Learned estimates of DFT results for real and hypothetical materials (not calculations)

a-Nb₀.₅₇Ga₀.₄₃O₂.₀₇ was studied in ML-r2SCAN+rVV10 (remark: a learned potential made the glass), where its Young's modulus of elasticity equals 74 GPa.
Within ML-r2SCAN, a-Fe₀.₄₅B₀.₃₇P₀.₁₈ (remark: a learned potential made the glass; the modulus is about 15% above a fully relaxed glass's) is found to have a Young's modulus of elasticity of 194 GPa.
a-As₀.₄₂S₀.₃P₀.₂₈ was studied in ML-r2SCAN+rVV10 (remark: a learned potential made the glass), where its Young's modulus of elasticity equals 22 GPa.
Within ML-r2SCAN+rVV10, a-Ti₀.₇₁La₀.₂₉O₁.₈₆ (remark: a learned potential made the glass) is found to have a Young's modulus of elasticity of 106 GPa.
a-La₀.₄₇Ti₀.₃₁Nb₀.₂₂O₁.₈₈ was studied in ML-r2SCAN+rVV10 (remark: a learned potential made the glass), where its Young's modulus of elasticity equals 88 GPa.
Within ML-r2SCAN+rVV10, a-Si₀.₅₄As₀.₃₅Ge₀.₁₁ (remark: a learned potential made the glass) is found to have a Young's modulus of elasticity of 73 GPa.
Within ML-r2SCAN+rVV10, amorphous Sb13Ge14Se54S19 (remark: a learned potential made the glass) is found to have a Young's modulus of elasticity of 15 GPa.
Within ML-r2SCAN+rVV10, amorphous Al65Si19Zr16 oxide (remark: a learned potential made the glass) is found to have a Young's modulus of elasticity of 131 GPa.